ML-DD-RSH-CAM predicts that substitutional Gd on the Ag site in Ag₃PTe₂S₂ (space group #31) (remark: further charges may be stable; 4f levels left out) has an E(0/1-) - E_VBM of 1.31 eV.
ML-r²SCAN gives the (111) facet of NdGaO₃ (NGO) (space group #15) (remark: 4f levels left out) a VBM depth below vacuum of 6.26 eV.
ML-GW (G₀W₀@r2SCAN) predicts that C₁₃H₉NO₃ (space group #2) has a predicted bandgap of 4.07 eV.
ML-r2SCAN+rVV10 gives the interface between Sn(100) and polar orthorhombic hafnia-structured ZrO₂(100) (remark: this method failed a lab check) an ideal work of separation of 0.52 J/m2.
ML-r²SCAN gives PuRb₃Si₂O₇ (space group #164) a conduction-band effective mass of 4.7 mₑ.
ML-r2SCAN+rVV10 with HSE06 band edges predicts that P63/mmc Mo2GaC(0001) on F-43m AlSb(111)B, fit 2 (remark: this method failed a lab check) has an n-SBH of 1.01 eV.
ML-HSE06 gives the TiMnBi₂O₆ (001) surface (space group #6) (from the bulk band edges) a VBM depth below vacuum of 4.93 eV.
ML-G0W0 with spin-orbit coupling predicts that InBi₁₅O₂₄ (space group #6) has a predicted bandgap of 2.76 eV.
ML-r2SCAN+rVV10 gives a neutral S vacancy in Y3AgGeS7 (space group P63) (S-rich) a formation energy E_f of 1.78 eV.
ML-r2SCAN+rVV10 predicts that F-43m BeTe(110) on Pnma GdAlO3(001) (remark: this method failed a lab check) has an ideal work of separation of 1.67 J/m2.
ML-PBEsol + SOC gives CeMn6Te6RhSe6 (space group R3m) an electrical resistivity at 300 K of 148 μΩ cm.
ML-HSE06 + SOC predicts that Al₀.₅₆₂₅Ga₀.₄₃₇₅As₀.₆₈₇₅P₀.₃₁₂₅/AlSb₀.₇₅As₀.₂₅ (substrate: GaSb(001)) (remark: this method failed a lab check) has a barrier height for holes going from Al₀.₅₆₂₅Ga₀.₄₃₇₅As₀.₆₈₇₅P₀.₃₁₂₅ to AlAs₀.₂₅Sb₀.₇₅ of -0.09 eV.
ML-r2SCAN+rVV10 with HSE06 band edges gives the interface between Ir(111) and YPO₄(100) an n-SBH of 4.24 eV.
ML-r2SCAN+rVV10 predicts that the (100) facet of Cs₃SbS₄ (cesium tetrathioantimonate) (space group #62) has a surface energy γ of 0.28 J/m2.
ML-PBEsol gives Co4Ni5 (space group I4/m) an electrical resistivity at 300 K of 2.25 μΩ cm.
ML-r2SCAN+rVV10 predicts that Pnma IrSi(010) on P3221 SiO2(01-11) (remark: this method failed a lab check) has an ideal work of separation of 1.69 J/m2.